## Hf(0001) on LiTaO3(10−10) (lithium niobate structure)
ML-r2SCAN+rVV10 with HSE06 band edges results
electron Schottky barrier: 0.66 eV

## Tl(0001)/BN(0001) (layered boron nitride structure) interface
ML-r2SCAN+rVV10 with HSE06 band edges results
electron Schottky barrier: 2.32 eV